# Output of a DFT surrogate for real and hypothetical materials

Ag (110) (Fm-3m) on a K3Sb (10-10) (P63/mmc) substrate, coincidence cell 2 | ML-r2SCAN+rVV10 (remark: this method failed a lab check) | work of separation 0.7 J/m²
Pnnm OsP2(101) on C2/c CaGa4O7(20-1) | ML-r2SCAN+rVV10 (remark: this method failed a lab check) | work of separation 1.7 J/m²
BaB2O4 (11-20) (R3c) on a CaF2 (111) (Fm-3m) substrate | ML-r2SCAN+rVV10 (remark: this method failed a lab check) | work of separation 0.6 J/m²
P-3m1 La2O2S(01-11) on F-43m BP(110) | ML-r2SCAN+rVV10 (remark: this method failed a lab check) | work of separation 0.8 J/m²